| Formula | Method | Remark | Effective work function (EWF) [eV] |
|---|---|---|---|
| CoW on amorphous ZrO2 | ML-r2SCAN meta-GGA | a learned potential made the glass; this method failed a lab check | 4.23 |
| crystalline MoOs on amorphous HfO2 with 7 O/nm² between them | ML-r2SCAN meta-GGA | a learned potential made the glass; this method failed a lab check | 4.94 |
| crystalline cobalt mononitride gate on a-HfO2, interfacial oxygen 7 nm⁻² | ML-r2SCAN meta-GGA | a learned potential made the glass; this method failed a lab check | 5.36 |
| Sr3Fe gate on a-Al2O3 | ML-r2SCAN meta-GGA | a learned potential made the glass; this method failed a lab check | 3.28 |
| crystalline Ta3MoN4 gate on a-HfO2 | ML-r2SCAN meta-GGA | a learned potential made the glass; this method failed a lab check | 4.76 |
| Ba3Rh gate on a-ZrO2 | ML-r2SCAN meta-GGA | a learned potential made the glass; this method failed a lab check | 3.53 |
| crystalline HfOsN2 gate on a-HfO2 | ML-r2SCAN meta-GGA | a learned potential made the glass; this method failed a lab check | 4.42 |
| ReNi gate on a-ZrO2 | ML-r2SCAN meta-GGA | a learned potential made the glass; this method failed a lab check | 4.34 |
| crystalline Tc3Pd on amorphous Al2O3 with 7 O/nm² between them | ML-r2SCAN meta-GGA | a learned potential made the glass; this method failed a lab check | 5.87 |
| crystalline Mo3VC4 gate on a-HfSiO4 | ML-r2SCAN meta-GGA | a learned potential made the glass; this method failed a lab check | 4.64 |
| MgMo on amorphous Al2O3 with 7 O/nm² between them | ML-r2SCAN meta-GGA | a learned potential made the glass; this method failed a lab check | 3.46 |
| crystalline Zr3MoC4 gate on a-ZrO2, interfacial oxygen 4.5 nm⁻² | ML-r2SCAN meta-GGA | a learned potential made the glass; this method failed a lab check | 3.64 |
| Mn3Ga on amorphous SiO2 | ML-r2SCAN meta-GGA | a learned potential made the glass; this method failed a lab check | 4.32 |
| BaGa on amorphous HfO2 | ML-r2SCAN meta-GGA | a learned potential made the glass; this method failed a lab check | 3.26 |
| Zn3Mo on amorphous HfSiO4 | ML-r2SCAN meta-GGA | a learned potential made the glass; this method failed a lab check | 4.08 |
| crystalline TiMo gate on a-Al2O3 | ML-r2SCAN meta-GGA | a learned potential made the glass; this method failed a lab check | 4.00 |
| crystalline HfTiN2 gate on a-ZrO2, interfacial oxygen 4.5 nm⁻² | ML-r2SCAN meta-GGA | a learned potential made the glass; this method failed a lab check | 4.30 |
| In3Hf gate on a-Al2O3 | ML-r2SCAN meta-GGA | a learned potential made the glass; this method failed a lab check | 4.05 |
| AuPt gate on a-HfSiO4 | ML-r2SCAN meta-GGA | a learned potential made the glass; this method failed a lab check | 5.33 |
| largely disordered Zr3Rh on amorphous HfSiO4 | ML-r2SCAN meta-GGA | a learned potential made the glass; this method failed a lab check | 3.89 |
| CdSi on amorphous Al2O3 | ML-r2SCAN meta-GGA | a learned potential made the glass; this method failed a lab check | 3.96 |
| Hf3Bi on amorphous ZrO2 | ML-r2SCAN meta-GGA | a learned potential made the glass; this method failed a lab check | 3.64 |
| TcAl gate on a-ZrO2 | ML-r2SCAN meta-GGA | a learned potential made the glass; this method failed a lab check | 3.92 |
| crystalline Hf3MoN4 gate on a-HfO2 | ML-r2SCAN meta-GGA | a learned potential made the glass; this method failed a lab check | 3.70 |
| Au3Ta gate on a-Al2O3, interfacial oxygen 4.5 nm⁻² | ML-r2SCAN meta-GGA | a learned potential made the glass; this method failed a lab check | 5.42 |
| Zn3Mo gate on a-Al2O3, interfacial oxygen 7 nm⁻² | ML-r2SCAN meta-GGA | a learned potential made the glass; this method failed a lab check | 4.96 |
| crystalline Mo3Y on amorphous HfO2 | ML-r2SCAN meta-GGA | a learned potential made the glass; this method failed a lab check | 3.54 |
| largely disordered CuTi gate on a-ZrO2 | ML-r2SCAN meta-GGA | a learned potential made the glass; this method failed a lab check | 3.71 |
| AuW gate on a-ZrO2 | ML-r2SCAN meta-GGA | a learned potential made the glass; this method failed a lab check | 4.38 |
| SrV gate on a-HfSiO4 | ML-r2SCAN meta-GGA | a learned potential made the glass; this method failed a lab check | 3.65 |
| Zr3Al gate on a-HfO2 | ML-r2SCAN meta-GGA | a learned potential made the glass; this method failed a lab check | 3.50 |
| crystalline NbScN2 gate on a-ZrO2, interfacial oxygen 7 nm⁻² | ML-r2SCAN meta-GGA | a learned potential made the glass; this method failed a lab check | 4.47 |